# Neural-network predictions for known or invented materials

interface of β-In<sub>0.5</sub>Al<sub>1.5</sub>O<sub>3</sub> with β-AlGaO<sub>3</sub>, strained to β-Ga<sub>2</sub>O<sub>3</sub> (−201) by an ML model of a dielectric-dependent hybrid + spin-orbit coupling (remark: this method failed a lab check) → E<sub>v</sub>(β-Al<sub>1.5</sub>In<sub>0.5</sub>O<sub>3</sub>) - E<sub>v</sub>(β-AlGaO<sub>3</sub>) 0.1 eV
interface of lanthanum scandate with KSb<sub>0.5</sub>Nb<sub>0.5</sub>O<sub>3</sub>, strained to SrZr<sub>0.75</sub>Sn<sub>0.25</sub>O<sub>3</sub> (001) by an ML model of a dielectric-dependent hybrid + spin-orbit coupling (remark: this method failed a lab check) → E<sub>v</sub>(LaScO<sub>3</sub>) - E<sub>v</sub>(KNb<sub>0.5</sub>Sb<sub>0.5</sub>O<sub>3</sub>) 0.1 eV
interface of silver antimonate with Pb<sub>0.5</sub>Ba<sub>0.5</sub>SnO<sub>3</sub>, strained to NdGaO<sub>3</sub> (001) by an ML model of a dielectric-dependent hybrid + spin-orbit coupling (remark: this method failed a lab check) → E<sub>v</sub>(AgSbO<sub>3</sub>) - E<sub>v</sub>(Ba<sub>0.5</sub>Pb<sub>0.5</sub>SnO<sub>3</sub>) 0.4 eV
interface of PbTi<sub>0.25</sub>Hf<sub>0.75</sub>O<sub>3</sub> with lead metastannate, strained to K<sub>0.5</sub>Na<sub>0.5</sub>NbO<sub>3</sub> (001) by an ML model of a dielectric-dependent hybrid + spin-orbit coupling (remark: this method failed a lab check) → E<sub>v</sub>(PbHf<sub>0.75</sub>Ti<sub>0.25</sub>O<sub>3</sub>) - E<sub>v</sub>(PbSnO<sub>3</sub>) 0.4 eV
β-Al0.5In0.25Ga1.25O3/β-Al1.25In0.25Ga0.5O3 on β-Al0.5In0.25Ga1.25O3(001) by an ML model of a dielectric-dependent hybrid + spin-orbit coupling (remark: this method failed a lab check) → E<sub>v</sub>(β-Al<sub>0.5</sub>In<sub>0.25</sub>Ga<sub>1.25</sub>O<sub>3</sub>) - E<sub>v</sub>(β-Al<sub>1.25</sub>In<sub>0.25</sub>Ga<sub>0.5</sub>O<sub>3</sub>) 0.3 eV
interface of barium zirconate with LaIn<sub>0.5</sub>Sc<sub>0.5</sub>O<sub>3</sub>, strained to BaSnO<sub>3</sub> (001) by an ML model of a dielectric-dependent hybrid + spin-orbit coupling (remark: this method failed a lab check) → E<sub>v</sub>(BaZrO<sub>3</sub>) - E<sub>v</sub>(LaSc<sub>0.5</sub>In<sub>0.5</sub>O<sub>3</sub>) -0.4 eV
KNbO3/Y0.5Bi0.5ScO3 on CaZr0.75Ti0.25O3(001) by an ML model of a dielectric-dependent hybrid + spin-orbit coupling (remark: this method failed a lab check) → E<sub>v</sub>(KNbO<sub>3</sub>) - E<sub>v</sub>(Y<sub>0.5</sub>Bi<sub>0.5</sub>ScO<sub>3</sub>) -0.8 eV
interface of β-Ga<sub>1.75</sub>In<sub>0.25</sub>O<sub>3</sub> with β-Al<sub>0.75</sub>In<sub>0.5</sub>Ga<sub>0.75</sub>O<sub>3</sub>, strained to β-Al<sub>0.5</sub>Ga<sub>1.5</sub>O<sub>3</sub> (001) by an ML model of a dielectric-dependent hybrid + spin-orbit coupling (remark: this method failed a lab check) → E<sub>v</sub>(β-In<sub>0.25</sub>Ga<sub>1.75</sub>O<sub>3</sub>) - E<sub>v</sub>(β-Al<sub>0.75</sub>In<sub>0.5</sub>Ga<sub>0.75</sub>O<sub>3</sub>) -0.1 eV